Machine-learning estimates, not calculations

anatase titania, Auᵢ diffusion, -1 charge state by estimated r²SCAN -> migration barrier 1.03 eV
4H-silicon carbide, diffusion of the N_Si-V_Si complex, neutral by surrogate HSE -> migration barrier 6.96 eV